# A fitted model's guesses for real and hypothetical materials

Crystal, Symmetry, Theory, Hole effective mass mh* in the (001) plane [m_0]
Pa2BiTlO8, "I-4, #82", ML-r²SCAN, 1.4
MnHfF6, "R-3m, #166", ML-r2SCAN+U+rVV10, 11